Machine-learning estimates for materials that may not exist

At the ML-r2SCAN+rVV10 level, MgI2 (P42/nmc) shows a constant-volume specific heat capacity at 298 K of 0.258 J g⁻¹ K⁻¹.
At the ML-DFT-r2SCAN level, orthorhombic SrNd2Ga2O7 (Cmcm) shows a constant-volume specific heat capacity at 298 K of 0.385 J g⁻¹ K⁻¹.